ML-DFT-r2SCAN predicts that Li<sub>2</sub>TaNbO<sub>4</sub> (space group P-6m2) has an electron effective mass of 2.21 electron masses. ML-HSE06 on a learned potential's paths predicts that interstitial barium diffusion in BaCO<sub>3</sub> (space group Pnma) (ion charge: 2, path: the easiest) has a migration barrier of 0.51 eV.